Surrogate-model predictions

Calculations on the iron–gallium complex (Fe_{In}–Ga_{P}) in indium phosphide with ML-estimated HSE06 (remark: shallow levels aren't counted) yield a transition level above valence band (+1/0) of 0.62 eV.
With ML-estimated r²SCAN, we obtain for carbon-vacancy-assisted migration of carbon-site tin in 3C-silicon carbide (charge state +2) a migration barrier of 7.23 eV.